Machine-learning estimates, not calculations

{"compound": "bixbyite scandium(III) oxide", "system": "(I_O–V_Sc) defect complex", "method": "ML-predicted HSE06 hybrid DFT", "binding energy (positive if they attract) (between neutral defects) [eV]": 7.32}
{"compound": "wurtzite GaN", "space_group": "P63mc", "system": "Ge on Ga's site next to interstitial Co", "method": "ML-HSE06 hybrid DFT", "binding energy (positive if they attract) (Ge_Ga(+1) + Co_i(+2) → Ge_Ga–Co_i(+3)) [eV]": -1.15}
{"compound": "c-elemental silicon", "system": "(Mg_Si–P_Si) defect complex", "method": "estimated HSE06 hybrid DFT", "binding energy (positive if they attract) (Mg_Si(0) + P_Si(+1) → Mg_Si–P_Si(+1)) [eV]": 0.97}
{"compound": "beta-carborundum", "system": "(Li_C–O_C) defect complex", "method": "ML-HSE06 hybrid DFT", "binding energy (positive if they attract) (Li_C(-1) + O_C(+1) → Li_C–O_C(0)) [eV]": 2.2}
{"compound": "tetragonal strontium titanium oxide", "space_group": "I4/mcm, tetragonal", "system": "(Fe_Ti–Cu_i) defect complex", "method": "surrogate HSE06 hybrid DFT", "binding energy (positive if they attract) (Fe_Ti(0) + Cu_i(+2) → Fe_Ti–Cu_i(+2)) [eV]": 0.34}
{"compound": "HfZrO4", "space_group": "Pc", "system": "Al on Hf's site next to Na on Zr's site, an ordered alloy", "method": "ML-predicted HSE06 hybrid DFT", "binding energy (positive if they attract) (Al_Hf(-1) + Na_Zr(-1) → Al_Hf–Na_Zr(-2)) [eV]": 0.84}
{"compound": "magnesium monoxide", "space_group": "Fm-3m, cubic", "system": "C dopant on an O site neighboring an interstitial vanadium atom", "method": "ML-estimated HSE06 hybrid DFT", "binding energy (positive if they attract) (C_O(-1) + vanadium_i(+1) → C_O–vanadium_i(0)) [eV]": 2.92}
{"compound": "zinc-blende InP", "space_group": "F-43m", "system": "vacancy of In next to interstitial K", "method": "surrogate HSE06 hybrid DFT", "binding energy (positive if they attract) (v_In(-3) + K_i(+1) → v_In–K_i(-2)) [eV]": 1.64}